Ti₃B₄(001)/As₂Te₃(201); ML-r²SCAN+rVV10 with HSE06 band edges (remark: this method failed a lab check); barrier height ΦBn: 0.11 eV
Cs₂Cu₃BeF₁₂ [No. 166]; ML-r²SCAN+U; ΔEf: -2.40 eV atom⁻¹